Estimated by a model fitted to DFT

BN, -1 state of interstitial Cu, hexagonal
functional: surrogate r2SCAN
diffusion barrier: 0.17 eV

AlAs (F-43m), W_Al with a neighbouring V_Al [0], zinc-blende
functional: estimated r2SCAN
activation energy for migration: 2.18 eV

TaN (P-6m2), Zn migration by the vacancy mechanism, WC-type, on N's site, paired with a vacancy of N
functional: ML-predicted r2SCAN
rate-limiting migration barrier: 4.79 eV

SiC (F-43m), N on interstitial sites carrying total charge -2, 3C
functional: estimated r2SCAN
hopping barrier for long-range diffusion: 2.23 eV

TiC (Fm-3m), C-site Au with an adjacent C vacancy, rock-salt
functional: ML-estimated r2SCAN
energy barrier for diffusion (excluding formation): 4.89 eV

ZnS, Zn-site Zr with an adjacent Zn vacancy in the -1 charge state, zinc-blende
functional: ML-predicted r2SCAN
diffusion barrier: 1.6 eV

anatase TiO2, interstitial F atoms carrying total charge -1
functional: estimated HSE06
kinetic barrier to long-range diffusion: 0.57 eV

ZnTe, -2 state of W(Zn) diffusing via V(Zn), zinc-blende
functional: surrogate r2SCAN
long-range migration barrier: 1.61 eV

Ge (Fd-3m), Ru migration by the interstitial mechanism, diamond-cubic, charge +4
functional: estimated r2SCAN
diffusion barrier: 1.1 eV

rutile SnO2, Ge_Sn–V_Sn complex in the -4 charge state
functional: surrogate r2SCAN
activation energy for migration: 2.31 eV

Al2O3 (R-3c), interstitial Au with charge +3, corundum
functional: estimated r2SCAN
migration barrier: 2.8 eV

BAs, Pt in interstitial configuration [0], zinc-blende
functional: ML-r2SCAN
hopping barrier for long-range diffusion: 1.3 eV

BeO, Au in interstitial configuration in charge state -1, wurtzite
functional: estimated r2SCAN
migration energy: 1 eV

Si (Fd-3m), silver migration by the vacancy mechanism, diamond-cubic, on Si's site, paired with a vacancy of Si, charge -1
functional: surrogate r2SCAN
activation energy for migration: 1.67 eV

orthorhombic Si2N2O, Sn in interstitial configuration in the 0 charge state
functional: ML-predicted r2SCAN
diffusion barrier: 0.9 eV

TaC (Fm-3m), Pt migration by the vacancy mechanism, rock-salt, on C's site, paired with a vacancy of C
functional: surrogate r2SCAN
diffusion barrier: 4.18 eV